ML-r2SCAN meta-GGA predicts that Ba2Ni3Ag3As4 [Imm2] has a reflectance (650 nm) of 42 %. ML-r2SCAN meta-GGA predicts that Sn2Fe2La [No. 129] has a reflectance (650 nm) of 50 %. ML-r2SCAN meta-GGA gives Zr3NiRh2 [Cmmm] a reflectance (650 nm) of 54 %. ML-r2SCAN meta-GGA predicts that Ca2Y3Zn6Cu5Rh [P2/m] has a reflectance (650 nm) of 69 %.